{"formula": "Y6Fe9Re3Sb3Ru", "sg": "P31m", "case": "(11-20) surface", "xc": "ML-DFT (r2SCAN)", "E_ads(H) from r2SCAN [eV]": -1.00}